Estimated by a model fitted to DFT

[ML-predicted r2SCAN+rVV10] cubic HfW2 (110) grown on cubic ZrO2 (110) (remark: this method failed a lab check: work of separation): work of separation = 2.86 J/m²
[ML-predicted r2SCAN+rVV10] tetragonal Sn (100) grown on CsCl-type PrHg (110): work of separation = 1.62 J/m²
[ML-predicted r2SCAN+rVV10] WC-type ZrTe (10-10) grown on pyrochlore Bi2Ru2O7 (111): work of separation = 0.63 J/m²
[ML-predicted r2SCAN+rVV10] hexagonal LaCu2 (0001) grown on trigonal Ti2O (10-10): work of separation = 3.58 J/m²